Estimates for ideal, clean interfaces

Q: What does ML-r2SCAN+rVV10 give for Cmcm NbB(001) on Fm-3m TbTe(100)?
A: The separation work is 2 J/m^2.

Task: estimate the ML-r2SCAN+rVV10 result for a film of orthorhombic YScO3(100) on cubic BeSe(100).
Answer: separation work 1.4 J/m^2

Q: What does ML-r2SCAN+rVV10 give for a film of tetragonal NbGa3(001) on cubic RbI(110) (remark: this method failed a lab check: work of separation)?
A: The separation work is 0.4 J/m^2.

Q: What does ML-r2SCAN+rVV10 give for a film of rhombohedral Sr2NBr(10-14) on cubic Na2Te(111)?
A: The separation work is 0.5 J/m^2.

Task: estimate the ML-r2SCAN+rVV10 result for a film of cubic CdS(110) on tetragonal CdSnP2(110).
Answer: separation work 1.3 J/m^2

Task: estimate the ML-r2SCAN+rVV10 result for a film of cubic Li(110) on orthorhombic Ga(111).
Answer: separation work 1.8 J/m^2

Task: estimate the ML-r2SCAN+rVV10 result for a film of tetragonal TaO2(110) on cubic VTc(111).
Answer: separation work 2.7 J/m^2

Task: estimate the ML-r2SCAN+rVV10 result for a film of trigonal Pr2O2S(01-11) on rhombohedral RbErS2(10-11).
Answer: separation work 0.9 J/m^2

Task: estimate the ML-r2SCAN+rVV10 result for R-3c Ni3C(01-12) on I4/mcm Fe2B(101).
Answer: separation work 4.1 J/m^2

Task: estimate the ML-r2SCAN+rVV10 result for a film of orthorhombic YSi(001) on hexagonal MoS2(0001) (remark: this method failed a lab check: work of separation).
Answer: separation work 0.9 J/m^2

Q: What does ML-r2SCAN+rVV10 give for P-6m2 WC(11-20) on P63/mmc Nd(0001)?
A: The separation work is 3.3 J/m^2.

Q: What does ML-r2SCAN+rVV10 give for I4/mcm Ta2Ni(101) on P21/c Ba2TiO4(001) (remark: this method failed a lab check: work of separation)?
A: The separation work is 1.8 J/m^2.